Machine-learning estimates, not calculations

Q: What does surrogate r2SCAN+rVV10 give for tetragonal TaMoN(001) with a trigonal Ta2C(01-11) overlayer?
A: The work of separation per unit area is 2.43 J m-2.

Q: What does surrogate r2SCAN+rVV10 give for Fm-3m VN(100) on Fd-3m TiW(110) [bcc (110)]?
A: The work of separation per unit area is 3.81 J m-2.

Q: What does surrogate r2SCAN+rVV10 give for Pm-3m LuPd(100) on Immm CsS(011) (remark: this method failed a lab check: work of separation)?
A: The work of separation per unit area is 1.86 J m-2.

Q: What does surrogate r2SCAN+rVV10 give for Imm2 Cu2SnTe3(010) on Pnma Nb2C(011)?
A: The work of separation per unit area is 1.88 J m-2.

Task: estimate the surrogate r2SCAN+rVV10 result for Pt(001) in contact with Zr-terminated CaZrO3(010) (remark: this method failed a lab check: a work of adhesion's change between two substrates).
Answer: interface separation energy 1.85 J m-2

Q: What does surrogate r2SCAN+rVV10 give for Pm-3m BaNbO3(100) on Fm-3m Na2Te(110) (remark: this method failed a lab check: work of separation)?
A: The work of separation per unit area is 0.56 J m-2.

Q: What does surrogate r2SCAN+rVV10 give for Cr(110) in contact with K-terminated KMgF3(001) (remark: this method failed a lab check: a work of adhesion's change between two substrates)?
A: The interface separation energy is 0.27 J m-2.

Q: What does surrogate r2SCAN+rVV10 give for P-4m2 AlInAs2(001) [zincblende (100)] on I-42d MgSiAs2(001)?
A: The work of separation per unit area is 1.32 J m-2.

Task: estimate the surrogate r2SCAN+rVV10 result for Pnma HfSi(001) on Fm-3m Rh(100).
Answer: work of separation per unit area 4.85 J m-2

Task: estimate the surrogate r2SCAN+rVV10 result for tetragonal InPS4(100) with a tetragonal Ni2B(110) overlayer (remark: this method failed a lab check: work of separation).
Answer: work of separation per unit area 1.98 J m-2

Q: What does surrogate r2SCAN+rVV10 give for P63/mmc ZrNi3(10-10) on P-3m1 Ba5Ta4O15(0001) (remark: this method failed a lab check: work of separation)?
A: The work of separation per unit area is 1.47 J m-2.

Task: estimate the surrogate r2SCAN+rVV10 result for sillenite Bi12GeO20(100) with a cubic HfN(100) overlayer (remark: this method failed a lab check: work of separation).
Answer: work of separation per unit area 2.37 J m-2

Q: What does surrogate r2SCAN+rVV10 give for cubic TiIr3(110) with a cubic Laves phase NdPt2(110) overlayer?
A: The work of separation per unit area is 4.53 J m-2.

Q: What does surrogate r2SCAN+rVV10 give for tetragonal Si3Ge(112) [diamond structure (110)] with a hexagonal NbB2(10-11) overlayer (remark: this method failed a lab check: work of separation)?
A: The work of separation per unit area is 2.23 J m-2.

Task: estimate the surrogate r2SCAN+rVV10 result for fluorite-type PtIn2(110) with a hexagonal Cr2AlC(0001) overlayer.
Answer: work of separation per unit area 3.27 J m-2

Q: What does surrogate r2SCAN+rVV10 give for rhombohedral Ge4As2Te7(0001) with a cubic Rb2TeCl6(110) overlayer?
A: The work of separation per unit area is 0.18 J m-2.